Estimated by a model fitted to DFT

crystal  case  theory  result
wurtzite AlN  Sn atom occupying an Al site paired with an extra, interstitial H atom  ML-HSE06  complex binding energy for total charge 0 1.08 eV
monoclinic HfO2  Si in place of one Hf atom beside an As_O substitution  ML-estimated HSE06  binding energy of the -3 complex 0.61 eV
bixbyite In2O3  Sb on In's site next to interstitial Cl  ML-predicted HSE06  binding energy (positive if they attract) (Sb_In(+2) + Cl_i(+1) + 2 e⁻ → Sb_In–Cl_i(+1)) -0.36 eV
alpha-quartz silica  Al incorporated on the Si sublattice paired with an interstitial vanadium atom  ML-HSE06 hybrid DFT  binding energy (positive if they attract) (Fermi level at the conduction band's bottom) -0.53 eV